# ML estimates for materials that may not exist

[ML-DFT (r2SCAN)] trigonal LaYNi2P2 in P-3m1, No. 164: mean linear thermal expansion at 300 K = 10.3 ppm/K
[ML-r²SCAN+rVV10 with HSE06 band edges] I4/mmm HfH2(101) on P63mc AlN(10-10) (remark: this method failed a lab check): electron barrier = 2.38 eV
[ML-r²SCAN+rVV10] ScGa2AlS6 in C2/c, neutral S vacancy, S-rich: formation energy = 2.54 eV
[ML-DFT (r2SCAN)] Sr2VN3 in Cmc21: shear modulus = 35.5 GPa
[ML-r²SCAN+rVV10 with HSE06 band edges] Cu2ZnSnS4(100) covered by ZnSnAs2(100): valence offset (film less substrate) = 0.43 eV
[ML-r²SCAN+rVV10 with HSE06 band edges] HfGeO4(001) covered by MgF2(100), fit 2: valence offset (film less substrate) = -2.34 eV
[ML-DFT (r2SCAN)] a-Ni52Zn48 (remark: a learned potential made the glass; the modulus is about 15% above a fully relaxed glass's): Young's modulus = 100 GPa
[ML-DFT (r2SCAN)] triclinic Sn12Ge11TeO48 in P1, No. 1: bulk modulus = 163 GPa